amorphous Al2O3–Cd3Hf interface, with 2 O/nm² at the interface by ML-r2SCAN meta-GGA (remark: a learned potential made the glass) => unrelaxed work of separation 2.0 J m⁻²